Values estimated by a neural network for known or invented materials:

With ML-r2SCAN, we obtain for Ca2HfIrO6 in Fm-3m a Fermi-level spin polarization of -96 %.